Q: What does ML-r2SCAN with HSE06 band edges give for Ca on Th's site in CaThS3 [Pnma] (in the growth that favours it most) (remark: further charges may be stable)?
A: The formation energy with Fermi level in mid gap is 0.56 eV.

Q: What does ML-r2SCAN+U give for triclinic MgV₄O₈ [P-1, no. 2]?
A: The shear modulus is 63 GPa.

Q: What does ML-r2SCAN give for palladium hydride/aluminum phosphide (001)?
A: The interface energy is -0.13 J/m².

Q: What does ML-r2SCAN give for RuSb/silicon(100)?
A: The interface energy is 0.03 J/m².

Task: estimate the ML-r2SCAN result for amorphous Al79B14Co7 (remark: a learned potential made the glass).
Answer: density 3.49 g/cm³

Task: estimate the ML-r2SCAN result for triclinic BaSr₂Hf₂Cu₂Se₈ [P-1, no. 2] (temperature: 300).
Answer: mean lattice thermal conductivity with one isotope of each element at 300 K by the Boltzmann equation in r2SCAN 0.98 W/(m K)

Task: estimate the ML-r2SCAN result for amorphous Ta–Zr–P (89 at.% Ta, 5 at.% Zr and 6 at.% P) (remark: a learned potential made the glass).
Answer: density 15.14 g/cm³

Q: What does ML-r2SCAN give for orthorhombic MnZn₇Pd₂Au₇ [Pnma, no. 62]?
A: The predicted band gap is 0.00 eV.

Q: What does ML-r2SCAN give for niobium nitride/boron phosphide (110)?
A: The interface energy is 1.12 J/m².

Q: What does ML-r2SCAN with HSE06's shift give for amorphous B-Si-O-N (cation ratio B:Si = 58:42, N/(N+O) = 0.06) (remark: a learned potential made the glass; this method failed a lab check)?
A: The predicted Tauc gap is 6.69 eV.

Task: estimate the ML-r2SCAN result for neutral V_{O} in orthorhombic CsPtOsO₆ [Imma, no. 74] (O-rich).
Answer: formation energy 1.27 eV

Task: estimate the ML-r2SCAN result for a (3 1 0)-oriented surface of monoclinic RbFe₃Sb₃ [P2₁/m, no. 11].
Answer: work function 3.81 eV

Q: What does ML-HSE06 give for a (1 0 1)-oriented surface of orthorhombic CuInHfS₄ [Imma, no. 74] (from the bulk band edges)?
A: The ionization energy is 5.39 eV.

Task: estimate the ML-r2SCAN result for amorphous Al-Y-Ti-O-N (cation ratio Al:Y:Ti = 61:30:9, N/(N+O) = 0.48) (remark: a learned potential made the glass).
Answer: static dielectric constant 14.7

Task: estimate the ML-r2SCAN result for amorphous Al–Ni–Y–Cu (59 at.% Al, 24 at.% Ni, 13 at.% Y and 4 at.% Cu) (remark: a learned potential made the glass; the modulus is about 15% above a fully relaxed glass's).
Answer: Young's modulus 107 GPa

Task: estimate the ML-r2SCAN result for a (0 0 1)-oriented surface of tetragonal Zn₂CoSnS₄ [I-42m, no. 121].
Answer: ionization energy 5.18 eV